Predictions of a model fitted to DFT (not calculations).

With an ML model of a dielectric-dependent hybrid with spin–orbit coupling, we obtain for a β-AlIn$_{0.5}$Ga$_{0.5}$O$_{3}$/β-Al$_{0.75}$Ga$_{1.25}$O$_{3}$ heterostructure on a (010) β-Al$_{0.25}$Ga$_{1.75}$O$_{3}$ substrate (remark: this method failed a lab check) a conduction-band offset (β-Al$_{0.75}$Ga$_{1.25}$O$_{3}$ minus β-AlIn$_{0.5}$Ga$_{0.5}$O$_{3}$) of 0.8 eV.

With ML-HSE06, on the structure from r²SCAN, we obtain for K$_{2}$Nd$_{3}$In$_{3}$SnO$_{11}$ in P2$_{1}$/c an optical dielectric constant ε$_{∞}$ calculated with HSE06 of 4.1.

With ML-r2SCAN meta-GGA, we obtain for Sc$_{3}$AlGe$_{3}$ in Pnma a shear modulus μ of 61 GPa.

With ML-r2SCAN meta-GGA, we obtain for Co at infinite dilution in Ru in P6$_{3}$/mmc an enthalpy of dissolution of the solute from its elemental form of 0.6 eV.

Calculations on K$_{4}$NbVSe$_{6}$ in C2/m with ML-r²SCAN+rVV10 yield a hole effective mass m$_{p}$* of 4 m₀.

Calculations on Ni3Zr2O7 in Cmcm with ML-r2SCAN meta-GGA yield an estimated electronic band gap of 2.0 eV.

Calculations on amorphous Se-Sb-Si (12 at.% Sb and 11 at.% Si, balance Se) with ML-r²SCAN+rVV10 (remark: a learned potential made the glass) yield an elastic modulus of 14 GPa.

Calculations on the (011) surface plane of RbOCl$_{3}$ in P$\bar{1}$ (from the bulk band edges) with ML-r²SCAN+U+rVV10 yield an ionisation energy of 6.6 eV.

Calculations on LaMgSiB in R$\bar{3}$m with ML-r2SCAN meta-GGA yield a heat of formation of -0.4 eV atom⁻¹.

With ML-r²SCAN+rVV10, we obtain for AuAsTe$_{4}$ in C2/m a heat of formation of 0.0 eV atom⁻¹.

With ML-r2SCAN meta-GGA, we obtain for Cu2CTe3 in C2/m an average linear thermal expansivity at T = 300 K of 17 ×10⁻⁶ K⁻¹.

With ML-r²SCAN+rVV10 with HSE06 band edges, we obtain for ZrTe(11$\bar{2}$0) (P$\bar{6}$m2)/Sr$_{2}$PdO$_{3}$(001) (Immm) (remark: this method failed a lab check) a Schottky barrier to the conduction band of 0.4 eV.